junction between Al0.125Ga0.875As0.5625Sb0.4375 and InAlAs (In content 6.25%) grown on GaAs(001) | ML-HSE06 + SOC (remark: this method failed a lab check) | valence band step from the second layer to the first layer 1.07 eV
Na2S(110)/CaZn2P2(10-11) | ML-r2SCAN+rVV10 with HSE06 band edges | valence band step from the substrate to the film -2.20 eV
1L WS2 supported on Ru(10-11) | ML-r2SCAN+rVV10 with HSE06 band edges (remark: this method failed a lab check) | electron Schottky barrier 0.87 eV
amorphous W0.89Hf0.11O2.89 | ML-r2SCAN+rVV10 (remark: a learned potential made the glass) | E_form -2.35 eV atom⁻¹
amorphous aluminum lanthanum oxynitride (Al0.63La0.37O1.091N0.273) | ML-r2SCAN+rVV10 (remark: a learned potential made the glass) | density 4.60 g cm⁻³
Co3Y2 (Cmce), neutral vacant cobalt site (Va_Co), Co-rich limit | ML-r²SCAN | formation energy E_f 0.95 eV
AuRh2Ac6Se14 (P-3m1) | ML-r²SCAN | bulk modulus B0 61 GPa
Ag3V (P4/mmm) | ML-r²SCAN | shear elastic modulus 36.3 GPa
amorphous Si0.46Ge0.33Bi0.21 | ML-r2SCAN with HSE06's shift (remark: a learned potential made the glass; this method failed a lab check) | predicted Tauc gap 0.65 eV
interface between Co(0001) and CaCO3(10−14) | ML-r2SCAN+rVV10 with HSE06 band edges | electron Schottky barrier 3.64 eV
Sn2Na2K4S7 (C2/c), sodium antisite on the sulfur site (Na_S) | ML-DD-RSH-CAM (remark: further charges may be stable) | ε(0/-) − Ev 3.47 eV
amorphous Se0.77Ge0.14Ga0.09 | ML-r2SCAN with HSE06's shift (remark: a learned potential made the glass; this method failed a lab check) | predicted Tauc gap 1.58 eV
Zn2SiO4 (R-3), Cr on Si's site | an ML model of the study of a defect (r2SCAN, against HSE06's band edges) (remark: further charges may be stable) | defect formation energy for a midgap Fermi level, minimized over the allowed atomic chemical potentials 0.88 eV
Au4Sc3Ca (R-3m), neutral vacant gold site (Va_Au), Au-rich limit | ML-r²SCAN | formation energy E_f 1.85 eV
AgScAs2(102) surface (P4/nmm) | an ML model of the study of adsorption in HSE06 (starting from r2SCAN's structures) | adsorption energy E_ads of OH calculated with the HSE06 hybrid functional -1.14 eV
Bi8Sb8O23 (P1) | ML-r2SCAN+rVV10 | shear elastic modulus 21.1 GPa
tetragonal MoO2(100) on a RbCl(100) substrate | ML-r2SCAN+rVV10 with HSE06 band edges (remark: this method failed a lab check) | electron Schottky barrier 4.63 eV
InTe(100) with a Ho(10-10) overlayer | ML-r2SCAN+rVV10 (remark: this method failed a lab check) | interface separation energy 2.41 J/m2
YTlS2 (R-3m) | ML-r2SCAN and r2SCAN+rVV10 | static k value 21.8
BaCoIrGe2 (P4/nmm), neutral Ba vacancy, Ba-rich | ML-r²SCAN | formation energy E_f 3.28 eV
Ag3Rb2(100) surface (Immm) | ML-r²SCAN | specific surface energy 0.32 J/m2
Ba2GeTePt2 (P2/m) | ML-PBEsol + SOC | electrical resistivity at 300 K 56 micro-ohm cm
junction between GaAsP (P content 31.25%) and InAs grown on In0.375Al0.625As(001) | ML-HSE06 + SOC (remark: this method failed a lab check) | valence band step from the second layer to the first layer -0.14 eV
Zr3N4 (I-43d), Al on Zr's site | ML-r2SCAN with HSE06 band edges (remark: further charges may be stable) | ε(0/-) − Ev 0.00 eV
Hg0.4375Cd0.5625S0.375Se0.625/In0.8125Al0.1875As on In0.375Al0.625As(001) | ML-HSE06 + SOC (remark: this method failed a lab check) | valence band step from the second layer to the first layer -0.55 eV
junction between ZnCdSe (Zn content 25%) and In0.9375Al0.0625As0.9375Sb0.0625 grown on InP(001) | ML-HSE06 + SOC (remark: this method failed a lab check) | valence band step from the second layer to the first layer -0.96 eV
NbAs(001) with a Pd13Te3(111) overlayer | ML-r2SCAN+rVV10 (remark: this method failed a lab check) | interface separation energy 4.13 J/m2
Mg2SiO4 (Pnma), neutral vacant oxygen site (Va_O), O-rich limit | ML-r²SCAN | formation energy E_f 6.43 eV
monolayer BiOI on VTe2 | ML-r2SCAN+rVV10 | Wad (unrelaxed) 0.23 J/m2
BaMg2Sb2(0001)/InGaN2(110) [wurtzite (10-10)] | ML-r2SCAN+rVV10 with HSE06 band edges | valence band step from the substrate to the film 1.22 eV
YSi2N3(111) surface (Pba2) | ML-GGA-PBEsol | specific surface energy 1.86 J/m2
MgCN2 (I-42d) | ML-r²SCAN | high-frequency dielectric constant 2.88